Estimates, from a fitted model

Columns: ML-estimated band-gap energy [eV]; ML-estimated volume per atom [Å³]
hexagonal EuAgI (P6₃/mmc, no. 194) is 1.64, 32.6
NaNb3(BiO3)4 is 3.05, 13.75
GaSbTeO₆ is 3.94, 12.58
Nd2S1.44O1.56 is 3.51, 19.24
Cs0.98Rb0.02Ta3Se2O12 is 3.92, 15.49
CsY₇S₁₁ is 2.29, 25.5
B1.7P0.3PdO4 is 2.49, 10.43
La₀.₆Fe₀.₄F₃ is 4.20, 13.64
Rb₂In₃AgSe₆ is 1.71, 31.0
orthorhombic Ta₀.₈Nb₀.₂CuS₃ (Pnma, no. 62) is 1.06, 20.1
Zn3Er2(PS4)4 is 2.88, 22.4
CdAsSe3 is 1.77, 25.3
ErOF is 7.06, 12.77
Rb₂InGaTe₄ is 1.68, 35.6
Rb₁.₅₆Ni₀.₇Ti₇.₃O₁₆ is 2.56, 12.34
Pr₄Se₃Te₄ is 0.78, 29.0
NaH₂(NO₃)₃ is 4.37, 11.40
BaBi₂S₄ is 1.32, 27.3
CsLaCdSe₃ is 2.74, 33.3
Na0.9K0.1SmP2S6 (P21/c) is 2.66, 22.3
Sm2TeSe2 is 1.57, 29.6
Ga0.72In0.28Se (P-6m2) is 1.78, 25.5
Sr₂FePO₆ is 2.29, 11.86
LiMn2FeS6 is 1.01, 18.24